ML estimates

With ML-DFT (r2SCAN), we obtain for the TiPdGe/GaN (000-1) interface an energy per unit interface area of 0.17 J m-2.
Calculations on Dy on Pt's site in ZnPtF6 in R-3 with ML-r²SCAN with HSE06 band edges (remark: further charges may be stable; 4f levels left out) yield a (−/0) thermodynamic transition level above the valence band edge of 1.24 eV.